Task: estimate the ML-r²SCAN+rVV10 result for a bilayer of NiFe3 (remark: this method failed a lab check).
Answer: interfacial work of separation 0.407 J m⁻²

Task: estimate the ML-r²SCAN+rVV10 result for a bilayer of FeSnTe3 (remark: this method failed a lab check).
Answer: interfacial work of separation 0.341 J m⁻²

Q: What does ML-r²SCAN+rVV10 give for a bilayer of Ta2S (remark: this method failed a lab check)?
A: The interfacial work of separation is 0.622 J m⁻².

Q: What does ML-r²SCAN+rVV10 give for bilayer CdAlCl4 (remark: this method failed a lab check)?
A: The interfacial work of separation is 0.165 J m⁻².

Q: What does ML-r²SCAN+rVV10 give for a bilayer of SnBi2Se4 (remark: this method failed a lab check)?
A: The interfacial work of separation is 0.297 J m⁻².

Q: What does ML-r²SCAN+rVV10 give for a bilayer of OsSe3 (remark: this method failed a lab check)?
A: The interfacial work of separation is 0.435 J m⁻².

Q: What does ML-r²SCAN+rVV10 give for a bilayer of SnCGaH3O3 (remark: this method failed a lab check)?
A: The interfacial work of separation is 0.297 J m⁻².

Q: What does ML-r²SCAN+rVV10 give for a bilayer of ScOCl (remark: this method failed a lab check)?
A: The interfacial work of separation is 0.209 J m⁻².

Task: estimate the ML-r²SCAN+rVV10 result for bilayer MoNbTe4 (remark: this method failed a lab check).
Answer: interfacial work of separation 0.372 J m⁻²

Task: estimate the ML-r²SCAN+rVV10 result for bilayer Re3Se4Cl (remark: this method failed a lab check).
Answer: interfacial work of separation 0.339 J m⁻²

Q: What does ML-r²SCAN+rVV10 give for a bilayer of Bi3Te4 (remark: this method failed a lab check)?
A: The interfacial work of separation is 0.332 J m⁻².

Q: What does ML-r²SCAN+rVV10 give for a bilayer of ZrTe2 (remark: this method failed a lab check)?
A: The interfacial work of separation is 0.323 J m⁻².

Task: estimate the ML-r²SCAN+rVV10 result for a bilayer of NbNi4Br (remark: this method failed a lab check).
Answer: interfacial work of separation 0.358 J m⁻²

Q: What does ML-r²SCAN+rVV10 give for a bilayer of VBr4 (remark: this method failed a lab check)?
A: The interfacial work of separation is 0.210 J m⁻².

Task: estimate the ML-r²SCAN+rVV10 result for a bilayer of HfNCl (remark: this method failed a lab check).
Answer: interfacial work of separation 0.251 J m⁻²

Task: estimate the ML-r²SCAN+rVV10 result for a bilayer of Zn(OH)2(H2O) (remark: this method failed a lab check).
Answer: interfacial work of separation 0.555 J m⁻²

Task: estimate the ML-r²SCAN+rVV10 result for bilayer WSe2 (remark: this method failed a lab check).
Answer: interfacial work of separation 0.350 J m⁻²

Task: estimate the ML-r²SCAN+rVV10 result for a bilayer of ThSe2 (remark: this method failed a lab check).
Answer: interfacial work of separation 0.309 J m⁻²

Q: What does ML-r²SCAN+rVV10 give for a bilayer of CrCuP2S6 (remark: this method failed a lab check)?
A: The interfacial work of separation is 0.268 J m⁻².

Q: What does ML-r²SCAN+rVV10 give for bilayer P2TeS (remark: this method failed a lab check)?
A: The interfacial work of separation is 0.273 J m⁻².

Q: What does ML-r²SCAN+rVV10 give for a bilayer of NbF4 (remark: this method failed a lab check)?
A: The interfacial work of separation is 0.428 J m⁻².

Task: estimate the ML-r²SCAN+rVV10 result for a bilayer of TiTaS4 (remark: this method failed a lab check).
Answer: interfacial work of separation 0.339 J m⁻²

Q: What does ML-r²SCAN+rVV10 give for a bilayer of LuCuP2Se6 (remark: this method failed a lab check)?
A: The interfacial work of separation is 0.265 J m⁻².

Task: estimate the ML-r²SCAN+rVV10 result for bilayer LaNbS4 (remark: this method failed a lab check).
Answer: interfacial work of separation 0.297 J m⁻²

Q: What does ML-r²SCAN+rVV10 give for bilayer TaO(OH)2 (remark: this method failed a lab check)?
A: The interfacial work of separation is 0.818 J m⁻².

Task: estimate the ML-r²SCAN+rVV10 result for a bilayer of Mn3Te4 (remark: this method failed a lab check).
Answer: interfacial work of separation 0.505 J m⁻²

Q: What does ML-r²SCAN+rVV10 give for a bilayer of NiS (remark: this method failed a lab check)?
A: The interfacial work of separation is 0.454 J m⁻².

Q: What does ML-r²SCAN+rVV10 give for bilayer TiOBr (remark: this method failed a lab check)?
A: The interfacial work of separation is 0.232 J m⁻².

Q: What does ML-r²SCAN+rVV10 give for a bilayer of In2Se3 (remark: this method failed a lab check)?
A: The interfacial work of separation is 0.297 J m⁻².

Q: What does ML-r²SCAN+rVV10 give for bilayer K2Si(OH)6 (remark: this method failed a lab check)?
A: The interfacial work of separation is 0.443 J m⁻².

Task: estimate the ML-r²SCAN+rVV10 result for bilayer Sb2Se3 (remark: this method failed a lab check).
Answer: interfacial work of separation 0.302 J m⁻²

Q: What does ML-r²SCAN+rVV10 give for a bilayer of MoO3 (remark: this method failed a lab check)?
A: The interfacial work of separation is 0.381 J m⁻².